# Machine-learning estimates for real and hypothetical materials (not simulated directly)

Calculations on monoclinic Zn2SiO4 (C2, monoclinic) with ML-r²SCAN shifted to the HSE06 gap yield an optical birefringence (λ → ∞) of 0.021.
With ML-r²SCAN+U+rVV10 shifted to the HSE06 gap, we obtain for monoclinic Tl2MoBr4Cl2 (C2/m, monoclinic) an optical birefringence (λ → ∞) of 0.13.
Calculations on triclinic NdNbO4 (P-1, triclinic) with ML-r²SCAN shifted to the HSE06 gap yield an optical birefringence (λ → ∞) of 0.09.
Calculations on monoclinic Li2MnZr2Se6 (C2/m, monoclinic) with ML-r²SCAN+rVV10 shifted to the HSE06 gap yield an optical birefringence (λ → ∞) of 0.4.
Calculations on rhombohedral Ba4Mn3TiO12 (R-3m, rhombohedral) with ML-r²SCAN+U shifted to the HSE06 gap yield an optical birefringence (λ → ∞) of 0.11.
Calculations on tetragonal Cs2TlNiOF5 (I4mm, tetragonal) with ML-r²SCAN shifted to the HSE06 gap yield an optical birefringence (λ → ∞) of 0.14.
With ML-r²SCAN shifted to the HSE06 gap, we obtain for hexagonal Ca3TmRu2O9 (P63/mmc, hexagonal) an optical birefringence (λ → ∞) of 0.4.
With ML-r²SCAN shifted to the HSE06 gap, we obtain for MnTiSe3 (C2/m) an optical birefringence (λ → ∞) of 0.5.
With ML-r²SCAN+rVV10 shifted to the HSE06 gap, we obtain for triclinic Ge16H12Cl2HgF4O2 (P-1, triclinic) an optical birefringence (λ → ∞) of 0.27.
Calculations on rhombohedral Rb4BaV6O18 (R3c, rhombohedral) with ML-r²SCAN shifted to the HSE06 gap yield an optical birefringence (λ → ∞) of 0.03.
Calculations on monoclinic C11H13N5O4 (P21, monoclinic) with ML-r²SCAN+rVV10 shifted to the HSE06 gap yield an optical birefringence (λ → ∞) of 0.26.
With ML-r²SCAN+rVV10 shifted to the HSE06 gap, we obtain for monoclinic CuCdGaTe3 (Cm, monoclinic) an optical birefringence (λ → ∞) of 0.10.
With ML-r²SCAN shifted to the HSE06 gap, we obtain for monoclinic Sr2ZnPN (P21/m, monoclinic) an optical birefringence (λ → ∞) of 0.4.
Calculations on monoclinic C6H16Te6O6 (P21/c, monoclinic) with ML-r²SCAN+rVV10 shifted to the HSE06 gap yield an optical birefringence (λ → ∞) of 0.4.
With ML-r²SCAN shifted to the HSE06 gap+SOC, we obtain for PbLaTlCl6 (P3221) an optical birefringence (λ → ∞) of 0.04.
Calculations on tetragonal Cs2ZnCdP2 (P-4m2, tetragonal) with ML-r²SCAN+rVV10 shifted to the HSE06 gap yield an optical birefringence (λ → ∞) of 0.20.
Calculations on triclinic KLi7(P2O7)2 (P-1, triclinic) with ML-r²SCAN shifted to the HSE06 gap yield an optical birefringence (λ → ∞) of 0.009.
With ML-r²SCAN+rVV10 shifted to the HSE06 gap, we obtain for triclinic C13H18V2O3Ti (P-1, triclinic) an optical birefringence (λ → ∞) of 0.13.
With ML-r²SCAN+U shifted to the HSE06 gap, we obtain for monoclinic BiRhO3 (Pm, monoclinic) an optical birefringence (λ → ∞) of 0.21.
With ML-r²SCAN+rVV10 shifted to the HSE06 gap, we obtain for C15H11IO4 (P-1) an optical birefringence (λ → ∞) of 0.4.
With ML-r²SCAN+U shifted to the HSE06 gap, we obtain for rhombohedral Cr2Mo3O12 (R-3c, rhombohedral) an optical birefringence (λ → ∞) of 0.011.
With ML-r²SCAN+U shifted to the HSE06 gap, we obtain for monoclinic SnCrOsO6 (C2/c, monoclinic) an optical birefringence (λ → ∞) of 0.23.
Calculations on rhombohedral Rb3Li3TeO6 (R-3m, rhombohedral) with ML-r²SCAN shifted to the HSE06 gap yield an optical birefringence (λ → ∞) of 0.017.
Calculations on triclinic BaBi6O4(VO4)4 (P-1, triclinic) with ML-r²SCAN shifted to the HSE06 gap+SOC yield an optical birefringence (λ → ∞) of 0.06.
Calculations on triclinic Pr6RuBr10 (P-1, triclinic) with ML-r²SCAN+rVV10 shifted to the HSE06 gap yield an optical birefringence (λ → ∞) of 0.4.
With ML-r²SCAN+U shifted to the HSE06 gap, we obtain for tetragonal CoCrBiO6 (P42nm, tetragonal) an optical birefringence (λ → ∞) of 0.15.
With ML-r²SCAN+rVV10 shifted to the HSE06 gap, we obtain for rhombohedral CdGa3TeAs2P (R3m, rhombohedral) an optical birefringence (λ → ∞) of 0.08.
Calculations on tetragonal Li2CaPa2O7 (I4/mmm, tetragonal) with ML-r²SCAN shifted to the HSE06 gap yield an optical birefringence (λ → ∞) of 0.05.
Calculations on monoclinic Na16Sb4Au8SeS3 (P21, monoclinic) with ML-r²SCAN+rVV10 shifted to the HSE06 gap yield an optical birefringence (λ → ∞) of 0.6.
Calculations on monoclinic C2H12Br4InN2O (P21/m, monoclinic) with ML-r²SCAN+rVV10 shifted to the HSE06 gap yield an optical birefringence (λ → ∞) of 0.03.
Calculations on Mg2BeN2 (I4/mmm) with ML-r²SCAN shifted to the HSE06 gap yield an optical birefringence (λ → ∞) of 0.24.
Calculations on MgMnNbCdCl10 (C2/c) with ML-r²SCAN+U+rVV10 shifted to the HSE06 gap yield an optical birefringence (λ → ∞) of 0.09.